Predictions of a model fitted to DFT for real and hypothetical materials.

amorphous Ge49Sb22Te14S15 | ML-r²SCAN+rVV10 (remark: a learned potential made the glass) | average CN 3.2
a-SiB0.737N0.895 (mass density 2.611 g cm⁻³) | ML-r²SCAN+rVV10 (remark: a learned potential made the glass; the potential biases the coordination) | average CN 3.6
amorphous hafnium-arsenic-tellurium (16 at.% Hf, 65 at.% As and 19 at.% Te) | ML-r²SCAN+rVV10 (remark: a learned potential made the glass) | average CN 4.1
molybdenum-iridium-zirconium metallic glass (54 at.% Mo, 26 at.% Ir and 20 at.% Zr) | ML-r²SCAN (remark: a learned potential made the glass) | average CN 12.7
iron-silicon-boron metallic glass (86 at.% Fe, 7 at.% Si and 7 at.% B) | ML-r²SCAN (remark: a learned potential made the glass) | average CN 12.4
cobalt-hafnium-boron metallic glass (71 at.% Co, 10 at.% Hf and 19 at.% B) | ML-r²SCAN (remark: a learned potential made the glass) | average CN 12.1
manganese-iron metallic glass (85 at.% Mn and 15 at.% Fe) | ML-r²SCAN (remark: a learned potential made the glass) | average CN 12.1
amorphous zirconium-nitrogen-hydrogen (63 at.% Zr, 30 at.% N and 7 at.% H, mass density 1.821 g cm⁻³) | ML-r²SCAN+rVV10 (remark: a learned potential made the glass; the potential biases the coordination) | average CN 7.8
amorphous In25La4S71 | ML-r²SCAN+rVV10 (remark: a learned potential made the glass) | average CN 3.5
amorphous silicon-arsenic-tellurium-selenium (5 at.% Si, 4 at.% As, 10 at.% Te and 81 at.% Se) | ML-r²SCAN+rVV10 (remark: a learned potential made the glass) | average CN 2.2
amorphous tungsten-nitrogen-hydrogen (58 at.% W, 27 at.% N and 15 at.% H, mass density 1.824 g cm⁻³) | ML-r²SCAN+rVV10 (remark: a learned potential made the glass; the potential biases the coordination) | average CN 6.3
tantalum-nickel-boron metallic glass (83 at.% Ta, 5 at.% Ni and 12 at.% B) | ML-r²SCAN (remark: a learned potential made the glass) | average CN 12.3